compound  symmetry  method  effective mass of holes [m₀]
I3LiSr  C2/m  ML-r2SCAN+U+rVV10  1.84